A fitted model's guesses (not first-principles results)

According to ML-DFT-r2SCAN, Na9Ni7Al12O36 in Cmcm has a shear modulus G of 58 GPa.
At the ML-r2SCAN+rVV10 level, V(100)/1L BiOCl shows a work of adhesion W_adh for rigid separation of 2.47 J m⁻².
At the ML-HSE06 + spin-orbit coupling level, the AlP/AlAsSb (Sb content 12.5%) interface, strained to GaAs (001) (remark: this method failed a lab check) shows a conduction band offset (AlAs0.875Sb0.125 relative to AlP) of 0.41 eV.
According to ML-r2SCAN+U and HSE06, potassium manganese fluoride in Pm-3m has a static relative permittivity of 11.3.
According to ML-DFT-r2SCAN, Mn2ZrAl9 in P4/mmm has a ΔEf of -0.29 eV per atom.
At the ML-r2SCAN+rVV10 level, a rhombohedral Fe2O3(0001)/hexagonal WS2(0001) junction (remark: this method failed a lab check) shows a work of separation of 0.52 J m⁻².
According to an ML model of a dielectric-dependent hybrid + spin-orbit coupling, the KTaO3/Y0.5Bi0.5Al0.25Sc0.75O3 interface, strained to KTaO3 (001) (remark: this method failed a lab check) has a valence band offset (KTaO3 relative to Y0.5Bi0.5Al0.25Sc0.75O3) of -1.00 eV.
According to ML-r2SCAN with hybrid band edges, a-Ti0.6Dy0.4O1.8/GaN (remark: a learned potential made the glass; this method failed a lab check; 4f levels left out) has a conduction band offset (Ti0.6Dy0.4O1.8 relative to GaN) of 0.94 eV.
At the ML-DFT-HSE06 level, Cs2PtTe2 in Cmmm shows a predicted band-gap energy of 1.57 eV.
At the ML-GW (G₀W₀@r2SCAN) level, Li4TiSe4 in Pnma shows a predicted band-gap energy of 3.90 eV.
At the ML-HSE06 + spin-orbit coupling level, the AlSb/In0.3125Ga0.6875As0.125Sb0.875 interface, strained to InP (001) (remark: this method failed a lab check) shows a valence band offset (AlSb relative to In0.3125Ga0.6875As0.125Sb0.875) of -0.47 eV.
At the ML-r2SCAN+rVV10 level, a cubic YPt2(111)/cubic Fe3Al(100) junction (remark: this method failed a lab check) shows a work of separation of 3.78 J m⁻².
At the ML-r2SCAN0 level, K2NaHo2AlF12 in P-1 shows a ΔEf of -3.92 eV per atom.
According to ML-r2SCAN+rVV10, the Au–Ba exchange defect in BaAu2NbS4 in P1 (charge: 0) has a swap energy ΔE_swap for two nearby atoms of 2.28 eV.
At the ML-DFT-HSE06 level, C7H6N2O8 in C2 (remark: without LO-TO splitting) shows a highest optical phonon frequency at Γ of 3516 cm-1.
At the ML-DFT-r2SCAN level, ZrGa2 on Ga2AsSb(110) shows an interfacial energy of 0.86 J m⁻².
According to ML-r2SCAN+U+rVV10, ordered GeBr1.5Cl0.5 in C2/m has a hole effective mass of 1.58 m0.
At the ML-r2SCAN+rVV10 with HSE06 band edges level, monolayer SnSe2 on CuZn(110) (remark: this method failed a lab check) shows an n-type Schottky barrier height of 0.28 eV.
According to ML-r2SCAN+rVV10 with HSE06 band edges, a hexagonal NbN(10-10) contact to rhombohedral CaSnO3(0001) (remark: this method failed a lab check) has an n-type Schottky barrier height of 3.58 eV.
According to ML-r2SCAN+rVV10 with HSE06 band edges, an orthorhombic Rb2PtS2(011)/monoclinic HfS3(001) stack has a valence band offset (Rb2PtS2 relative to HfS3) of 1.22 eV.
At the ML-r2SCAN with HSE06 band edges level, Al on the Ca site (Al_Ca) in monocalcium aluminate in P2_1/m (growth conditions most conducive to defect formation) (remark: further charges may be stable) shows a formation energy with the Fermi level at midgap of 1.92 eV.
At the ML-DFT-r2SCAN level, Sc4In5 in I4/mmm shows a shear modulus G of 36.4 GPa.
According to ML-DFT-r2SCAN, Ti2AlN on AlGaN2(10-10) has an interfacial energy of -1.75 J m⁻².
At the ML-DFT-r2SCAN level, CaRhAuGa2 in P4/nmm shows a plasma energy of 4.76 eV.
At the ML-HSE06 with spin-orbit coupling where it matters, over all directions level, Lu3Nb9V6Cu2O30 in P-1 shows a conduction-band effective mass of 6.4 m0.
At the ML-DFT-r2SCAN level, La5Ru2 in C2/c shows a predicted band-gap energy of 0.00 eV.
According to ML-r2SCAN with hybrid band edges, amorphous LaNbO4 on 4H-SiC (remark: a learned potential made the glass; this method failed a lab check) has a conduction band offset (LaNbO4 relative to 4H-SiC) of -0.06 eV.
At the ML-DFT-r2SCAN level, Mg4Ni3Ru4PtRh4 in F-43m shows a shear modulus G of 83 GPa.
At the ML-r2SCAN+U level, CuGaO3 in C2/m (300 K) shows an isotopically pure lattice thermal conductivity of 22.4 W/mK.
At the ML model of a dielectric-dependent hybrid + spin-orbit coupling level, the LaGaO3/CaTiO3 interface, strained to PbZr0.5Ge0.5O3 (001) (remark: this method failed a lab check) shows a valence band offset (LaGaO3 relative to CaTiO3) of -0.17 eV.
At the ML-r2SCAN with HSE06 band edges level, vanadium incorporated on the Al sublattice in langasite-type Ca3Al3NbSi2O14 (remark: further charges may be stable) shows an ε(1+/0) − Ev of 3.60 eV.
At the ML-DFT-HSE06 level, Zn4Be6Ge3C7N20 in Pm shows a ΔEf of -0.36 eV per atom.